crystal; symmetry; case; theory; remark; result
tetragonal Ag2F8Sr; I-4; -; ML-DFT-r2SCAN; -; effective mass of electrons 14.4 m_e
monoclinic Ge4Si6Ti5; P2/m; (001) facet; ML-DFT-r2SCAN; -; surface energy γ 1.19 J/m2
tetragonal I4STl6; P4/mnc; -; ML-r2SCAN and r2SCAN+rVV10; -; high-frequency dielectric constant ε∞ 6.83
amorphous Sn48Ga29Al23 oxide; -; -; ML-r2SCAN+rVV10; a learned potential made the glass; elastic modulus (E) 138 GPa
zirconium in silver at 600 K; -; -; ML-DFT-r2SCAN; -; GB segregation free energy -0.14 eV
lanthanum (111)/niobium pentoxide (110) stack; -; -; ML-r2SCAN+rVV10 with HSE06 band edges; -; ΦBn 0.32 eV
a-Si30.7P4.5Ca2.7O35.4N26.7; -; -; ML-DFT-r2SCAN; a learned potential made the glass; static dielectric constant 6.50
Al41V4SiAg; Pnma; -; ML-DFT-PBEsol; -; bulk modulus 96 GPa
a-SiO2/(P,Lu)Ox/a-HfO2 (P:Lu = 75:25 in the interlayer); -; -; ML-DFT-r2SCAN; "a learned potential made the glass; this method failed a lab check; the HfO2 is largely crystalline"; threshold-voltage change (ΔVTH) -0.378 V
junction between Al0.9375In0.0625As and Ga0.5Al0.5As (substrate: InP(001)); -; -; ML-HSE06 + SOC; this method failed a lab check; CBM of Al0.5Ga0.5As relative to In0.0625Al0.9375As 0.05 eV
orthorhombic aluminum fluoride; Cmcm; Li interstitial; ML-r2SCAN with HSE06 band edges; further charges may be stable; (0/1+) thermodynamic transition level above the valence band edge 8.69 eV
orthorhombic GeV; Cmcm; (110) facet; ML-DFT-r2SCAN; -; surface energy γ 1.33 J/m2
Cs2RbYbCl6; Fm-3m; -; ML-r2SCAN+rVV10; -; effective mass of electrons 26.3 m_e
cubic yttrium dititanate (100)/rhombohedral RbHoSe2 (0001) junction; -; -; ML-r2SCAN+rVV10 with HSE06 band edges; 4f levels left out; VBM of Y2Ti2O7 relative to RbHoSe2 -2.95 eV
P-3m1 Ag2F(10-10) on Fm-3m Xe(111); -; -; ML-r2SCAN+rVV10 with HSE06 band edges; this method failed a lab check; ΦBn 3.30 eV
Li4ScReO6; C2; -; ML-r2SCAN+U; -; hole effective mass mh* 5.0 m_e